Task: estimate the ML-r²SCAN+rVV10 with HSE06 band edges result for a film of LaH2(110) [Fm-3m] on LaNbO4(010) [C2/c] (remark: this method failed a lab check).
Answer: n-type SBH 0.4 eV

Q: What does ML-r²SCAN+rVV10 give for the (001) surface of Li2Ta2Nb2Ge3O17 (space group P21/c)?
A: The ionization potential is 7.8 eV.

Task: estimate the ML-DFT (r2SCAN) result for Hf2MnCo (space group P4/mmm).
Answer: shear modulus G 84 GPa

Q: What does ML-DFT (r2SCAN) give for Al6ZnFeIr8 (space group P-4)?
A: The enthalpy of formation is -0.8 eV/atom.